Machine-learning estimates, not calculations

1. Al₃Sc(111) on top of LaGaO₃(120): surrogate r2SCAN+rVV10 (remark: this method failed a lab check: a work of adhesion's change between two substrates) separation work 1.6 J/m^2
2. tetragonal SnO₂(100) covered by rocksaline MgMoN₂(0001): surrogate r2SCAN+rVV10 ideal work of separation (W_sep) 2.4 J/m^2